{"formula": "NiP3Si4(10-14) surface", "sg": "R3m, rhombohedral", "xc": "ML-r2SCAN meta-GGA", "electron work function [eV]": 4.99}
{"formula": "Li3LaBi2", "sg": "P-3m1", "case": "(0001) surface", "xc": "ML-r2SCAN meta-GGA", "E_surf [J m-2]": 0.46}
{"formula": "glassy GeO2–MgO (91 mol% GeO2, 9 mol% MgO)", "xc": "ML-r2SCAN meta-GGA", "remark": "a learned potential made the glass", "formation energy per atom [eV atom⁻¹]": -2.15}
{"formula": "CaH3O7STb", "sg": "P-1, triclinic", "xc": "ML-r²SCAN+U", "E_form [eV atom⁻¹]": -2.32}
{"formula": "amorphous SiO2/HfO2 with an oxide layer of 75% B and 25% Mo", "xc": "ML-r2SCAN meta-GGA", "remark": "a learned potential made the glass; this method failed a lab check; the HfO2 is largely crystalline", "threshold voltage shift [V]": -0.197}
{"formula": "InP/Al0.25Ga0.75As0.5Sb0.5 on InAs(001)", "xc": "ML-HSE06 + SOC", "remark": "this method failed a lab check", "valence band offset Ev(InP) − Ev(Al0.25Ga0.75As0.5Sb0.5) [eV]": -0.61}
{"formula": "Sb3Pt on an a-HfSiO4 substrate", "xc": "ML-r2SCAN meta-GGA", "remark": "a learned potential made the glass", "unrelaxed work of separation [J m-2]": 0.15}
{"formula": "Ca2TiCoO6", "sg": "P21/c", "xc": "ML-r2SCAN meta-GGA", "remark": "without LO-TO splitting", "top zone-centre optical mode [cm⁻¹]": 765}
{"formula": "CaNb2O6 (calcium metaniobate)", "sg": "C2/m, monoclinic", "xc": "ML-r2SCAN meta-GGA", "hole effective mass mp* [mₑ]": 2.51}
{"formula": "amorphous Nb0.6Hf0.4O2.3 on monolayer WSe2", "xc": "ML-r²SCAN with hybrid band edges", "remark": "a learned potential made the glass; this method failed a lab check", "conduction band discontinuity (Nb0.6Hf0.4O2.3 relative to WSe2) [eV]": -0.04}
{"formula": "a-Ti67Ca20Zr13 (at.%)", "xc": "ML-r2SCAN meta-GGA", "remark": "a learned potential made the glass", "mass density ρm [g/cm³]": 3.81}
{"formula": "amorphous Sb51Al33Sr16 oxide", "xc": "an ML model of a learned potential", "ρ_mass [g/cm³]": 4.14}
{"formula": "MgF2(101) covered by Ga(010)", "xc": "ML-r²SCAN+rVV10", "remark": "this method failed a lab check", "work of separation W_sep [J m-2]": 0.37}
{"formula": "Al4As4N7O12Si2Y3", "sg": "P4bm, tetragonal", "xc": "ML-HSE06 hybrid DFT", "estimated band gap [eV]": 4.23}
{"formula": "Ag2Al2S3Se", "sg": "C2, monoclinic", "case": "Ti at the Al position, in the growth environment that most promotes this defect", "xc": "ML-r²SCAN with HSE06 band edges", "remark": "further charges may be stable", "formation energy ΔEf with the Fermi level at the center of the bandgap [eV]": 0.87}
{"formula": "Ag3Ga3Ge5P8S4", "sg": "C2, monoclinic", "xc": "ML-HSE06 hybrid DFT", "estimated band gap [eV]": 1.65}
{"formula": "Zr12ZnFe8Pt6Au3", "sg": "Cmm2", "xc": "ML-r2SCAN meta-GGA", "estimated band gap [eV]": 0.00}
{"formula": "ScAs2O6", "sg": "P63", "xc": "ML-r2SCAN meta-GGA", "high-frequency dielectric constant ε∞ (r2SCAN)": 3.30}
{"formula": "Sb(0001) on VC(001) (rock salt structure)", "xc": "ML-r²SCAN+rVV10", "remark": "this method failed a lab check", "work of separation W_sep [J m-2]": 0.61}
{"formula": "In", "sg": "I4/mmm", "case": "dilute Zn solute", "xc": "ML-r2SCAN meta-GGA", "impurity solution energy relative to its pure element [eV]": 0.41}
{"formula": "amorphous SiO2/HfO2 with an oxide layer of 75% In and 25% Ca", "xc": "ML-r2SCAN meta-GGA", "remark": "a learned potential made the glass; this method failed a lab check; the HfO2 is largely crystalline", "threshold voltage shift [V]": -0.399}
{"formula": "Hf6AuAl2", "sg": "P-62m", "case": "(30-32) surface", "xc": "ML-RPBE", "Ead of H using RPBE [eV]": -1.06}
{"formula": "junction between β-(In0.25Ga0.75)2O3 and β-(Al0.25Ga0.75)2O3, coherently strained to (001)-oriented β-Al0.25Ga1.75O3", "xc": "an ML model of a dielectric-dependent hybrid + SOC", "remark": "this method failed a lab check", "valence band offset Ev(β-In0.5Ga1.5O3) − Ev(β-Al0.5Ga1.5O3) [eV]": 0.13}
{"formula": "MgRhCuPt intermetallic", "sg": "F-43m, cubic", "xc": "ML-r2SCAN meta-GGA", "plasma frequency [eV]": 5.72}